Rough figures, taken from calculations and perturbed at random

At the approximate hybrid DFT (HSE06) level, lithium incorporated on the gallium sublattice complexed with silicon incorporated on the gallium sublattice in GaN shows a transition level above valence band (+1/0) of -0.01 eV.
At the approximate hybrid DFT (HSE06) level, substitutional germanium complexed with substitutional indium in Si (remark: Ge_Si–In_Si(0) may not be converged) shows a transition level above valence band (0/-1) of -0.16 eV.
At the approximate hybrid DFT (HSE06) level, a vacancy in C (Fd-3m) shows a transition level above valence band (+2/+1) of 0.16 eV.
At the approximate hybrid DFT (HSE06) level, calcium incorporated on the hafnium sublattice complexed with fluorine incorporated on the oxygen sublattice in monoclinic HfO2 (P21/c) (remark: the host may rearrange around Ca_Hf–F_O(+1)) shows a transition level above valence band (+1/-1) of 0.88 eV.
At the approximate hybrid DFT (HSE06) level, silicon incorporated on the yttrium sublattice complexed with an oxygen vacancy in cubic Y2O3 (Ia-3) shows a transition level above valence band (+3/+2) of 3.22 eV.
According to approximate hybrid DFT (HSE06), nitrogen incorporated on the carbon sublattice complexed with a silicon vacancy in zinc blende SiC has a transition level above valence band (+1/0) of 0.11 eV.
At the approximate hybrid DFT (HSE06) level, La on Hf's site next to Sc on Hf's site in HfZrO4 (Pc) (an ordered alloy) (remark: the host may rearrange around La_Hf–Sc_Hf(+1); the host may rearrange around La_Hf–Sc_Hf(0)) shows a transition level above valence band (+1/0) of 0.62 eV.
At the approximate hybrid DFT (HSE06) level, carbon incorporated on the oxygen sublattice complexed with calcium incorporated on the aluminum sublattice in alpha-Al2O3 (remark: C_O–Ca_Al(-3) has rearranged away from the named sites) shows a transition level above valence band (-2/-3) of 5.05 eV.
At the approximate hybrid DFT (HSE06) level, silicon incorporated on the aluminum sublattice complexed with zinc incorporated on the aluminum sublattice in AlN (remark: at or just beyond a band edge in HSE06) shows a transition level above valence band (0/-2) of 5.17 eV.
According to approximate hybrid DFT (HSE06), lanthanum incorporated on the zirconium sublattice complexed with magnesium incorporated on the zirconium sublattice in monoclinic ZrO2 (P21/c) (remark: the host may rearrange around La_Zr–Mg_Zr(-1)) has a transition level above valence band (-1/-3) of 2.27 eV.
At the approximate hybrid DFT (HSE06) level, O vacancy in rutile SnO2 (P42/mnm) shows a transition level above valence band (+2/+1) of 3.03 eV.
According to approximate hybrid DFT (HSE06), carbon incorporated on the nitrogen sublattice complexed with a nitrogen vacancy in β-Si3N4 (P63/m) has a transition level above valence band (0/-1) of 3.79 eV.